| Formula | Theory | Remark | Electron barrier [eV] |
|---|---|---|---|
| Bi₂Se₃ monolayer supported on Sb(011̄2) | ML-r²SCAN+rVV10 with HSE06 band edges | this method failed a lab check | -0.7 |
| PdS₂ monolayer supported on Rh(100) | ML-r²SCAN+rVV10 with HSE06 band edges | this method failed a lab check | 0.8 |
| PbI₂ monolayer supported on V(110) | ML-r²SCAN+rVV10 with HSE06 band edges | this method failed a lab check | 1.1 |
| PtTe₂ monolayer supported on Au(100) | ML-r²SCAN+rVV10 with HSE06 band edges | this method failed a lab check | 0.8 |
| GeS monolayer supported on Ni(100) | ML-r²SCAN+rVV10 with HSE06 band edges | this method failed a lab check | 0.9 |
| monolayer WSSe (Se side down) on Cu(111) | ML-r²SCAN+rVV10 with HSE06 band edges | this method failed a lab check | 0.8 |
| WS₂ monolayer supported on Td-MoTe₂ | ML-r²SCAN+rVV10 with HSE06 band edges | this method failed a lab check | 0.9 |
| ZrSe₃ monolayer supported on NiTe₂ | ML-r²SCAN+rVV10 with HSE06 band edges | this method failed a lab check | 0.4 |
| HfS₂ monolayer supported on Ni(100) | ML-r²SCAN+rVV10 with HSE06 band edges | this method failed a lab check | 0.4 |
| MoSSe monolayer (S side down) supported on Rh(111) | ML-r²SCAN+rVV10 with HSE06 band edges | this method failed a lab check | 0.7 |
| monolayer MoSSe (Se side down) on Cd(0001) | ML-r²SCAN+rVV10 with HSE06 band edges | this method failed a lab check | 0.5 |
| MoSSe monolayer (S side down) supported on Al(110) | ML-r²SCAN+rVV10 with HSE06 band edges | this method failed a lab check | 0.3 |
| monolayer MoSi2N4 on Zn(10-10) | ML-r²SCAN+rVV10 with HSE06 band edges | this method failed a lab check | 0.6 |
| ZrS₂ monolayer supported on Pd(100) | ML-r²SCAN+rVV10 with HSE06 band edges | this method failed a lab check | 0.6 |
| SnO monolayer supported on ZrTe₂ | ML-r²SCAN+rVV10 with HSE06 band edges | this method failed a lab check | 2.7 |
| monolayer MoS2 on Pt3Sn(111) | ML-r²SCAN+rVV10 with HSE06 band edges | this method failed a lab check | 0.7 |